# Predictions of a model fitted to DFT for real and hypothetical materials

1. NbN(100) [Fm-3m]/PbTi3O7(100) [P2_1/m] stack: ML-r²SCAN+rVV10 with HSE06 band edges (remark: this method failed a lab check) n-type Schottky barrier 0.5 eV